Formula	Space group	System	Theory	Remark	Result
BaH2	Fm-3m	La on Ba's site, in the growth that favours it most	ML-r2SCAN with HSE06 band edges	further charges may be stable	defect formation energy at mid-gap -0.84 eV
CuAlBr4	P-42c	Se on Br's site	an ML model of the study of a defect (r2SCAN+rVV10, against HSE06's band edges)	further charges may be stable	defect formation energy for a midgap Fermi level, minimized over the allowed atomic chemical potentials 0.91 eV
SrSeO3	P2_1/m, #11	point defect V_O, growth conditions giving the lowest defect formation energy	ML-r2SCAN with HSE06 band edges	further charges may be stable	defect formation energy at mid-gap 1.16 eV
ordered Hg0.75Cd0.25S	I-42m, #121	point defect La_Hg, growth conditions giving the lowest defect formation energy	ML-r2SCAN+rVV10 with HSE06 band edges	further charges may be stable	defect formation energy at mid-gap 0.69 eV
Mg2Ge3O8	C2/m, #12	point defect F_O, growth conditions giving the lowest defect formation energy	ML-r2SCAN with HSE06 band edges	further charges may be stable	defect formation energy at mid-gap 0.17 eV
Cu6ZrWS8	F-43m	interstitial H	an ML model of the study of a defect (r2SCAN+rVV10, against HSE06's band edges)	further charges may be stable	defect formation energy for a midgap Fermi level, minimized over the allowed atomic chemical potentials 1.94 eV
Bi2SSe2	R-3m, #166	point defect V_Se, growth conditions giving the lowest defect formation energy	ML-r2SCAN+rVV10 with HSE06 band edges	further charges may be stable	defect formation energy at mid-gap 0.51 eV
CaMnSiS4	I-4, #82	point defect V_Ca, growth conditions giving the lowest defect formation energy	ML-r2SCAN with HSE06 band edges	further charges may be stable	defect formation energy at mid-gap 0.32 eV
MgCd2ZnSe4	I-4, #82	point defect Al_Mg	an ML model of the study of a defect (r2SCAN+rVV10, against HSE06's band edges, with one trapped carrier's self-interaction removed)	further charges may be stable	defect formation energy for a midgap Fermi level, minimized over the allowed atomic chemical potentials -0.57 eV
RbBaNbSe4	P2_1/m, #11	point defect H_i, growth conditions giving the lowest defect formation energy	ML-r2SCAN+rVV10 with HSE06 band edges	further charges may be stable	defect formation energy at mid-gap 1.61 eV
Li7NpO6	R3	interstitial Li, in the growth that favours it most	ML-r2SCAN with HSE06 band edges	further charges may be stable	defect formation energy at mid-gap 0.25 eV
Ba4Bi2O	I4mm	Gd on Ba's site, in the growth that favours it most	ML-r2SCAN+rVV10 with HSE06 band edges	further charges may be stable	defect formation energy at mid-gap -0.06 eV